Os₂ZrSn (space group Fm3̄m, No. 225) was studied in ML-r2SCAN shifted to the HSE06 gap, where its direct absorption coefficient at 589 nm equals 25.5 per μm.
Rb₆Ca₆Si₁₀Te₉O₄₇ (space group C2/c, No. 15) was studied in ML-r2SCAN, where its ΔE(VB1–VB2) equals 0.001 eV.
H on Se's site in Mg2ZnCdSe4 (space group I-42m) (in the growth that favours it most) was studied in ML-r2SCAN+rVV10 with HSE06 band edges (remark: further charges may be stable), where its defect formation energy ΔH_D,q (q = 0, E_F = E_V) equals 2.67 eV.
Within ML-r2SCAN+rVV10, Na₃HoBr₆ (space group P4₁2₁2, No. 92) (temperature: 300 K) is found to have a phononic part of the thermal conductivity of 0.50 W m-1 K-1.